Machine-learning estimates, not calculations

{"compound": "α-Pt₂Si (100) grown on hexagonal VB₂ (101̄2)", "method": "ML-predicted r²SCAN+rVV10", "work of separation [J m⁻²]": 3.4}
{"compound": "β-W (100) grown on cubic ThN (110)", "method": "ML-predicted r²SCAN+rVV10", "work of separation [J m⁻²]": 3.5}
{"compound": "C2/c Ta6S(001) on P-1 HfZrO4(101) [baddeleyite (-101)]", "method": "ML-predicted r²SCAN+rVV10", "remark": "this method failed a lab check: work of separation", "work of separation [J m⁻²]": 2.5}
{"compound": "Im-3m Fe(100) on P213 FeSi(100)", "method": "ML-predicted r²SCAN+rVV10", "remark": "this method failed a lab check: work of separation", "work of separation [J m⁻²]": 4.1}
{"compound": "bcc W (110) grown on rhombohedral Bi₂Te₂S (0001)", "method": "ML-predicted r²SCAN+rVV10", "remark": "this method failed a lab check: work of separation", "work of separation [J m⁻²]": 1.6}
{"compound": "Ir (111)/CoSi (001)", "method": "ML-predicted r²SCAN+rVV10", "remark": "this method has passed no lab check, and failed one on pairs that react", "work of separation [J m⁻²]": 4.1}
{"compound": "P63/mmc Zr(10-11) on P63/mmc PtSn(10-11)", "method": "ML-predicted r²SCAN+rVV10", "work of separation [J m⁻²]": 3.8}
{"compound": "AuCu3-type TmIn₃ (100) grown on cubic NaF (100)", "method": "ML-predicted r²SCAN+rVV10", "remark": "this method failed a lab check: work of separation", "work of separation [J m⁻²]": 0.7}